crystal & symmetry & case & method & remark & result \\
\hline
P63/mmc Ta2AlC(0001) on R-3m RbLaO2(0001), fit 3 & - & - & ML-r²SCAN+rVV10 & this method failed a lab check & work of separation 0.4 J/m² \\
melt-quenched amorphous In–Zn–Mg–Ga–O (17.9 at.% In, 16.1 at.% Zn, 8.1 at.% Mg, 2.7 at.% Ga and 55.2 at.% O) & - & - & ML-r²SCAN & a learned potential made the glass & static dielectric constant 14 \\
Na$_{3}$LiZnTeO$_{6}$ & C2 & - & ML-r²SCAN & - & electron effective mass 0.4 m_e \\
YZn$_{2}$Cu$_{15}$Ni$_{10}$ & Cmme & - & ML-r²SCAN & without LO-TO splitting & highest zone-center phonon 320 cm-1 \\
melt-quenched amorphous Y–Hf–Zr–O (30.3 at.% Y, 6.1 at.% Hf, 1.9 at.% Zr and 61.6 at.% O) & - & - & ML-r²SCAN+rVV10 & a learned potential made the glass & formation energy -3.8 eV/atom \\
GaAs–In$_{0.25}$Al$_{0.1875}$Ga$_{0.5625}$As$_{0.5}$Sb$_{0.5}$ heterointerface, strained to Al$_{0.0625}$Ga$_{0.9375}$P (110) & - & - & ML-HSE06 + SOC & this method failed a lab check & hole barrier from the first layer into the second -0.7 eV \\
CeMn2MoO6 & I4_1/acd & - & ML-r²SCAN & - & estimated band gap 0.1 eV \\
Zn$_{18}$CCa$_{20}$N$_{40}$ & P1 & - & ML-r²SCAN & - & formation energy -0.6 eV/atom \\
C$_{7}$H$_{14}$CdN$_{2}$O$_{11}$P$_{2}$ & P-1 & - & ML-r²SCAN+rVV10 & - & formation energy -0.9 eV/atom \\
ScInN2 & Pna21 & (100) surface & ML-r²SCAN & - & ionization potential 4.5 eV \\
melt-quenched amorphous GeAsSe (atomic ratio Ge:As:Se = 16:12:72) & - & - & ML-r²SCAN+D3 & a learned potential made the glass & formation energy -0.1 eV/atom \\
Nb$_{2}$SeS$_{2}$ & P-3m1 & - & ML-r²SCAN+rVV10 & - & estimated band gap 0.0 eV \\
Ge–In$_{0.1875}$Al$_{0.8125}$As$_{0.625}$Sb$_{0.375}$ heterointerface, strained to In$_{0.5}$Al$_{0.5}$As (001) & - & - & ML-HSE06 + SOC & this method failed a lab check & electron barrier from the first layer into the second 0.7 eV \\
Au$_{2}$Sb & P2$_{1}$/m & - & ML-r²SCAN+rVV10 & - & formation energy 0.0 eV/atom \\
LaPSe4 & P21/m & temperature: 300 & ML-r²SCAN+rVV10 & - & mean lattice thermal conductivity with one isotope of each element at 300 K by the Boltzmann equation in r2SCAN 1.0 W/(m K) \\
La$_{2}$OSe & P4/nmm & (102) surface & ML-r²SCAN & - & work function 2.4 eV \\